Within an ML model of a dielectric-dependent hybrid + spin-orbit coupling, NaTa0.25Sb0.75O3/LaAl0.75Sc0.25O3 on KTaO3(001) (remark: this method failed a lab check) is found to have a conduction band lineup (second layer measured from the first layer) of 2.74 eV. the junction between NaSbO3 and Sr0.5Pb0.5TiO3, pseudomorphic on NdScO3(001) was studied in an ML model of a dielectric-dependent hybrid + spin-orbit coupling (remark: this method failed a lab check), where its conduction band lineup (second layer measured from the first layer) equals 1.36 eV. the junction between β-(Al0.375Ga0.625)2O3 and β-(Al0.75In0.25)2O3, pseudomorphic on β-Al1.5Ga0.5O3(−201) was studied in an ML model of a dielectric-dependent hybrid + spin-orbit coupling (remark: this method failed a lab check), where its conduction band lineup (second layer measured from the first layer) equals 0.26 eV. the junction between LaAl0.25Sc0.75O3 and SrZr0.75Sn0.25O3, pseudomorphic on Ba0.5Pb0.5HfO3(001) was studied in an ML model of a dielectric-dependent hybrid + spin-orbit coupling (remark: this method failed a lab check), where its conduction band lineup (second layer measured from the first layer) equals -0.41 eV. the junction between KNbO3 and Sr0.5Pb0.5TiO3, pseudomorphic on Sr0.5Pb0.5Zr0.75Ge0.25O3(001) was studied in an ML model of a dielectric-dependent hybrid + spin-orbit coupling (remark: this method failed a lab check), where its conduction band lineup (second layer measured from the first layer) equals 0.48 eV. the junction between β-Al0.5In0.25Ga1.25O3 and β-(Al0.75Ga0.25)2O3, pseudomorphic on β-Ga2O3(001) was studied in an ML model of a dielectric-dependent hybrid + spin-orbit coupling (remark: this method failed a lab check), where its conduction band lineup (second layer measured from the first layer) equals 1.07 eV. Within an ML model of a dielectric-dependent hybrid + spin-orbit coupling, La0.5Bi0.5Al0.75In0.25O3/CaZrO3 on PrScO3(001) (remark: this method failed a lab check) is found to have a conduction band lineup (second layer measured from the first layer) of 1.25 eV. Within an ML model of a dielectric-dependent hybrid + spin-orbit coupling, the junction between Ba0.5Pb0.5SnO3 and KTa0.75Nb0.25O3, pseudomorphic on KTaO3(001) (remark: this method failed a lab check) is found to have a conduction band lineup (second layer measured from the first layer) of -0.02 eV.